HfS₂ monolayer on a CoSi₂(111) electrode by ML-r2SCAN+rVV10 with HSE06 band edges (remark: this method failed a lab check) => electron barrier 0.37 eV
ZrSe₂ monolayer on a CuZn(110) electrode by ML-r2SCAN+rVV10 with HSE06 band edges (remark: this method failed a lab check) => electron barrier 0.24 eV
PtTe₂ monolayer on an IrO₂(110) electrode by ML-r2SCAN+rVV10 with HSE06 band edges (remark: this method failed a lab check) => electron barrier 0.81 eV
PtTe₂ monolayer on a Pt(110) electrode by ML-r2SCAN+rVV10 with HSE06 band edges (remark: this method failed a lab check) => electron barrier 1.02 eV
α-In₂Se₃ monolayer (octahedral In down) on a Sb(0001) electrode by ML-r2SCAN+rVV10 with HSE06 band edges (remark: this method failed a lab check) => electron barrier -0.39 eV
monolayer α-In2Se3 (tetrahedral In down) on Os(10-10) by ML-r2SCAN+rVV10 with HSE06 band edges (remark: this method failed a lab check) => electron barrier 0.22 eV
WS₂ monolayer on a Cd(0001) electrode by ML-r2SCAN+rVV10 with HSE06 band edges (remark: this method failed a lab check) => electron barrier 0.32 eV
monolayer SnS on In(101) by ML-r2SCAN+rVV10 with HSE06 band edges (remark: this method failed a lab check) => electron barrier 0.76 eV
Bi₂Se₃ monolayer on a Ru(101̄1) electrode by ML-r2SCAN+rVV10 with HSE06 band edges (remark: this method failed a lab check) => electron barrier -0.52 eV
GaSe monolayer on a Re(0001) electrode by ML-r2SCAN+rVV10 with HSE06 band edges (remark: this method failed a lab check) => electron barrier 0.74 eV
PtTe₂ monolayer on a TaC(100) electrode by ML-r2SCAN+rVV10 with HSE06 band edges (remark: this method failed a lab check) => electron barrier 0.53 eV
WSSe monolayer (Se side down) on a Cu₃Au(111) electrode by ML-r2SCAN+rVV10 with HSE06 band edges (remark: this method failed a lab check) => electron barrier 0.91 eV